a-SiO2/a-HfO2 interface with Ti–Cs oxide interlayer (cation ratio 75:25) / ML-r²SCAN (remark: a learned potential made the glass; this method failed a lab check; the HfO2 is largely crystalline) / shift in threshold voltage -0.651 V
a-SiO2/a-HfO2 interface with In–Ga oxide interlayer (cation ratio 50:50) / ML-r²SCAN (remark: a learned potential made the glass; this method failed a lab check; the HfO2 is largely crystalline) / shift in threshold voltage -0.038 V
amorphous SiO2/HfO2 gate stack with CeO_x dipole layer / ML-r²SCAN (remark: a learned potential made the glass; this method failed a lab check; the HfO2 is largely crystalline) / shift in threshold voltage -0.486 V
a-SiO2/a-HfO2 interface with Gd–W oxide interlayer (cation ratio 75:25) / ML-r²SCAN (remark: a learned potential made the glass; this method failed a lab check; the HfO2 is largely crystalline) / shift in threshold voltage -0.310 V
a-SiO2/(Ho,Yb)Ox/a-HfO2 (interlayer with Ho:Yb = 50:50 and 10.9×10¹⁴ cations cm⁻²) / ML-r²SCAN (remark: a learned potential made the glass; this method failed a lab check; the HfO2 is largely crystalline) / shift in threshold voltage -0.318 V
a-SiO2/a-HfO2 interface with Yb–Pr oxide interlayer (cation ratio 75:25) / ML-r²SCAN (remark: a learned potential made the glass; this method failed a lab check; the HfO2 is largely crystalline) / shift in threshold voltage -0.359 V
amorphous SiO2/HfO2 with an oxide layer of 50% Ce and 50% Ti / ML-r²SCAN (remark: a learned potential made the glass; this method failed a lab check; the HfO2 is largely crystalline) / shift in threshold voltage -0.388 V
a-SiO2/(Ca,P)Ox/a-HfO2 (interlayer with Ca:P = 50:50 and 3.6×10¹⁴ cations cm⁻²) / ML-r²SCAN (remark: a learned potential made the glass; this method failed a lab check; the HfO2 is largely crystalline) / shift in threshold voltage -0.561 V
a-SiO2/a-HfO2 interface with Ta–La oxide interlayer (cation ratio 75:25) / ML-r²SCAN (remark: a learned potential made the glass; this method failed a lab check; the HfO2 is largely crystalline) / shift in threshold voltage -0.264 V
amorphous SiO2/HfO2 with an oxide layer of 75% Ce and 25% Ti / ML-r²SCAN (remark: a learned potential made the glass; this method failed a lab check; the HfO2 is largely crystalline) / shift in threshold voltage -0.449 V
amorphous SiO2/HfO2 with an oxide layer of 75% Te and 25% Sc / ML-r²SCAN (remark: a learned potential made the glass; this method failed a lab check; the HfO2 is largely crystalline) / shift in threshold voltage -0.703 V
a-SiO2/a-HfO2 interface with Ac–Zr oxide interlayer (cation ratio 75:25) / ML-r²SCAN (remark: a learned potential made the glass; this method failed a lab check; the HfO2 is largely crystalline) / shift in threshold voltage -0.507 V
a-SiO2/a-HfO2 interface with Tc–Zr oxide interlayer (cation ratio 75:25) / ML-r²SCAN (remark: a learned potential made the glass; this method failed a lab check; the HfO2 is largely crystalline) / shift in threshold voltage -0.179 V
a-SiO2/a-HfO2 interface with Sm–Tb oxide interlayer (cation ratio 75:25) / ML-r²SCAN (remark: a learned potential made the glass; this method failed a lab check; the HfO2 is largely crystalline) / shift in threshold voltage -0.481 V
a-SiO2/a-HfO2 interface with Ca–Mo oxide interlayer (cation ratio 50:50) / ML-r²SCAN (remark: a learned potential made the glass; this method failed a lab check; the HfO2 is largely crystalline) / shift in threshold voltage -0.518 V
a-SiO2/a-HfO2 interface with Tb–Be oxide interlayer (cation ratio 75:25) / ML-r²SCAN (remark: a learned potential made the glass; this method failed a lab check; the HfO2 is largely crystalline) / shift in threshold voltage -0.330 V
a-SiO2/(Mg,V)Ox/a-HfO2 (interlayer with Mg:V = 50:50 and 10.9×10¹⁴ cations cm⁻²) / ML-r²SCAN (remark: a learned potential made the glass; this method failed a lab check; the HfO2 is largely crystalline) / shift in threshold voltage -0.202 V
a-SiO2/a-HfO2 interface with Ag–Sr oxide interlayer (cation ratio 50:50) / ML-r²SCAN (remark: a learned potential made the glass; this method failed a lab check; the HfO2 is largely crystalline) / shift in threshold voltage -1.169 V
a-SiO2/a-HfO2 interface with B–Bi oxide interlayer (cation ratio 50:50) / ML-r²SCAN (remark: a learned potential made the glass; this method failed a lab check; the HfO2 is largely crystalline) / shift in threshold voltage -0.603 V
amorphous SiO2/HfO2 with an oxide layer of Zr / ML-r²SCAN (remark: a learned potential made the glass; this method failed a lab check; the HfO2 is largely crystalline) / shift in threshold voltage -0.091 V
a-SiO2/a-HfO2 interface with Mo–V oxide interlayer (cation ratio 50:50) / ML-r²SCAN (remark: a learned potential made the glass; this method failed a lab check; the HfO2 is largely crystalline) / shift in threshold voltage -0.246 V
amorphous SiO2/HfO2 with an oxide layer of 50% B and 50% Ti / ML-r²SCAN (remark: a learned potential made the glass; this method failed a lab check; the HfO2 is largely crystalline) / shift in threshold voltage -0.112 V
a-SiO2/a-HfO2 interface with Na–Ho oxide interlayer (cation ratio 75:25) / ML-r²SCAN (remark: a learned potential made the glass; this method failed a lab check; the HfO2 is largely crystalline) / shift in threshold voltage -1.347 V
a-SiO2/a-HfO2 interface with Ba–Pa oxide interlayer (cation ratio 50:50) / ML-r²SCAN (remark: a learned potential made the glass; this method failed a lab check; the HfO2 is largely crystalline) / shift in threshold voltage -0.688 V
a-SiO2/a-HfO2 interface with Ac–Pa oxide interlayer (cation ratio 50:50) / ML-r²SCAN (remark: a learned potential made the glass; this method failed a lab check; the HfO2 is largely crystalline) / shift in threshold voltage -0.351 V
a-SiO2/a-HfO2 interface with Mg–Yb oxide interlayer (cation ratio 50:50) / ML-r²SCAN (remark: a learned potential made the glass; this method failed a lab check; the HfO2 is largely crystalline) / shift in threshold voltage -0.306 V
a-SiO2/a-HfO2 interface with Sm–P oxide interlayer (cation ratio 50:50) / ML-r²SCAN (remark: a learned potential made the glass; this method failed a lab check; the HfO2 is largely crystalline) / shift in threshold voltage -0.388 V
a-SiO2/a-HfO2 interface with Te–V oxide interlayer (cation ratio 50:50) / ML-r²SCAN (remark: a learned potential made the glass; this method failed a lab check; the HfO2 is largely crystalline) / shift in threshold voltage -0.665 V
amorphous SiO2/HfO2 with an oxide layer of 75% Bi and 25% Mg / ML-r²SCAN (remark: a learned potential made the glass; this method failed a lab check; the HfO2 is largely crystalline) / shift in threshold voltage -0.658 V
a-SiO2/a-HfO2 interface with Nb–Ho oxide interlayer (cation ratio 75:25) / ML-r²SCAN (remark: a learned potential made the glass; this method failed a lab check; the HfO2 is largely crystalline) / shift in threshold voltage -0.146 V
a-SiO2/a-HfO2 interface with Ga–Nb oxide interlayer (cation ratio 75:25) / ML-r²SCAN (remark: a learned potential made the glass; this method failed a lab check; the HfO2 is largely crystalline) / shift in threshold voltage 0.091 V
a-SiO2/a-HfO2 interface with Eu–Gd oxide interlayer (cation ratio 50:50) / ML-r²SCAN (remark: a learned potential made the glass; this method failed a lab check; the HfO2 is largely crystalline) / shift in threshold voltage -0.451 V